Task: estimate the ML-r2SCAN+rVV10 result for bilayer SbOsSe4 (remark: this method failed a lab check).
Answer: work of separation W_sep 0.373 J/m2

Task: estimate the ML-r2SCAN+rVV10 result for double-layer YPS4 (remark: this method failed a lab check).
Answer: work of separation W_sep 0.217 J/m2

Q: What does ML-r2SCAN+rVV10 give for bilayer SnBr4O12 (remark: this method failed a lab check)?
A: The work of separation W_sep is 0.456 J/m2.

Task: estimate the ML-r2SCAN+rVV10 result for bilayer TaNi2Te2 (remark: this method failed a lab check).
Answer: work of separation W_sep 0.371 J/m2

Task: estimate the ML-r2SCAN+rVV10 result for double-layer LiZr2O4(OH) (remark: this method failed a lab check).
Answer: work of separation W_sep 0.477 J/m2

Q: What does ML-r2SCAN+rVV10 give for double-layer Mn2STe2 (remark: this method failed a lab check)?
A: The work of separation W_sep is 0.401 J/m2.

Q: What does ML-r2SCAN+rVV10 give for double-layer TaSe2I2 (remark: this method failed a lab check)?
A: The work of separation W_sep is 0.233 J/m2.

Task: estimate the ML-r2SCAN+rVV10 result for double-layer WCu2Se4 (remark: this method failed a lab check).
Answer: work of separation W_sep 0.311 J/m2

Task: estimate the ML-r2SCAN+rVV10 result for double-layer La2GeCl2 (remark: this method failed a lab check).
Answer: work of separation W_sep 0.227 J/m2

Q: What does ML-r2SCAN+rVV10 give for double-layer Ag2WSe4 (remark: this method failed a lab check)?
A: The work of separation W_sep is 0.275 J/m2.

Task: estimate the ML-r2SCAN+rVV10 result for bilayer TaOsTe4 (remark: this method failed a lab check).
Answer: work of separation W_sep 0.364 J/m2

Q: What does ML-r2SCAN+rVV10 give for bilayer BaO (remark: this method failed a lab check)?
A: The work of separation W_sep is 0.392 J/m2.